{"formula": "ordered inverse spinel zinc orthostannate", "sg": "P4122", "xc": "ML-r2SCAN0", "remark": "without LO-TO splitting", "top zone-centre optical mode [1/cm]": 682}
{"formula": "Ca2HfSnO6", "sg": "R3", "xc": "ML-r2SCANh", "remark": "without LO-TO splitting", "top zone-centre optical mode [1/cm]": 743}
{"formula": "Sr3Mn2As2S2", "sg": "P63", "xc": "ML-r²SCAN", "remark": "without LO-TO splitting", "top zone-centre optical mode [1/cm]": 296}
{"formula": "HoAlTl2Se2S2", "sg": "P2/c", "xc": "ML-r²SCAN", "remark": "without LO-TO splitting", "top zone-centre optical mode [1/cm]": 423}
{"formula": "Ba2Hf3TeS9", "sg": "Cmcm", "xc": "ML-r2SCAN+rVV10", "remark": "without LO-TO splitting", "top zone-centre optical mode [1/cm]": 420}
{"formula": "Hf3ZrTa4In4O24", "sg": "Iba2", "xc": "ML-r²SCAN", "remark": "without LO-TO splitting", "top zone-centre optical mode [1/cm]": 874}
{"formula": "MgIn2SnAs4", "sg": "Cm", "xc": "ML-HSEsol", "remark": "without LO-TO splitting", "top zone-centre optical mode [1/cm]": 304}
{"formula": "chromia", "sg": "P-31c", "xc": "ML-r²SCAN", "remark": "without LO-TO splitting", "top zone-centre optical mode [1/cm]": 688}
{"formula": "In2HgMo4O14F4", "sg": "P-1", "xc": "ML-r²SCAN", "remark": "without LO-TO splitting", "top zone-centre optical mode [1/cm]": 982}
{"formula": "NaFe2Br7", "sg": "Pna21", "xc": "ML-r2SCAN+rVV10", "remark": "without LO-TO splitting", "top zone-centre optical mode [1/cm]": 308}
{"formula": "Sr2MgN2", "sg": "Ibam", "xc": "ML-r²SCAN", "remark": "without LO-TO splitting", "top zone-centre optical mode [1/cm]": 521}
{"formula": "Hf2Cd6GeRu3O18", "sg": "C222", "xc": "ML-PBEsol+U", "remark": "without LO-TO splitting", "top zone-centre optical mode [1/cm]": 755}
{"formula": "CuInO(PO4)", "sg": "Pnma", "xc": "ML-r²SCAN", "remark": "without LO-TO splitting", "top zone-centre optical mode [1/cm]": 1124}
{"formula": "CaZrV2O8", "sg": "I-4", "xc": "ML-r²SCAN", "remark": "without LO-TO splitting", "top zone-centre optical mode [1/cm]": 882}
{"formula": "Zn6O5", "sg": "P-1", "xc": "ML-r2SCAN+U", "remark": "without LO-TO splitting", "top zone-centre optical mode [1/cm]": 574}
{"formula": "Na4Cu3As6Pd3N8", "sg": "R3m", "xc": "ML-r²SCAN", "remark": "without LO-TO splitting", "top zone-centre optical mode [1/cm]": 1171}
{"formula": "Lu3Sc3ZnCu2O12", "sg": "C2/m", "xc": "ML-r2SCANh", "remark": "without LO-TO splitting", "top zone-centre optical mode [1/cm]": 679}
{"formula": "GeV4Se4S4", "sg": "F-43m", "xc": "ML-r²SCAN", "remark": "without LO-TO splitting", "top zone-centre optical mode [1/cm]": 393}
{"formula": "SmAcBe2S5", "sg": "C2", "xc": "ML-r²SCAN", "remark": "without LO-TO splitting", "top zone-centre optical mode [1/cm]": 603}
{"formula": "MgB2S6", "sg": "Cmce", "xc": "ML-r²SCAN", "remark": "without LO-TO splitting", "top zone-centre optical mode [1/cm]": 764}
{"formula": "Ti12CoNiPtRh", "sg": "Fdd2", "xc": "ML-r²SCAN", "remark": "without LO-TO splitting", "top zone-centre optical mode [1/cm]": 327}
{"formula": "BaCdAsH", "sg": "Cm", "xc": "ML-r²SCAN", "remark": "without LO-TO splitting", "top zone-centre optical mode [1/cm]": 1158}
{"formula": "magnesium germanide", "sg": "Pnna", "xc": "ML-r²SCAN", "remark": "without LO-TO splitting", "top zone-centre optical mode [1/cm]": 285}
{"formula": "Ca7Au(O2)8", "sg": "P1", "xc": "ML-r²SCAN", "remark": "without LO-TO splitting", "top zone-centre optical mode [1/cm]": 1013}
{"formula": "Sr5V2O12", "sg": "C2/m", "xc": "ML-r²SCAN", "remark": "without LO-TO splitting", "top zone-centre optical mode [1/cm]": 949}
{"formula": "Li2Al14Co3Ge17", "sg": "P2/m", "xc": "ML-r²SCAN", "remark": "without LO-TO splitting", "top zone-centre optical mode [1/cm]": 397}
{"formula": "RbPdAsS4", "sg": "I4/mcm", "xc": "ML-r2SCAN+rVV10", "remark": "without LO-TO splitting", "top zone-centre optical mode [1/cm]": 459}
{"formula": "LaScTeO6", "sg": "P-31c", "xc": "ML-r2SCAN+U", "remark": "without LO-TO splitting", "top zone-centre optical mode [1/cm]": 718}
{"formula": "CuCdSi3As5", "sg": "C2221", "xc": "ML-r2SCAN+rVV10", "remark": "without LO-TO splitting", "top zone-centre optical mode [1/cm]": 423}
{"formula": "Ag2ZnGeS4", "sg": "Pna21", "xc": "ML-r²SCAN", "remark": "without LO-TO splitting", "top zone-centre optical mode [1/cm]": 391}
{"formula": "LiGaTeS", "sg": "Cc", "xc": "ML-r²SCAN", "remark": "without LO-TO splitting", "top zone-centre optical mode [1/cm]": 381}
{"formula": "In3YO6", "sg": "R-3", "xc": "ML-r²SCAN", "remark": "without LO-TO splitting", "top zone-centre optical mode [1/cm]": 634}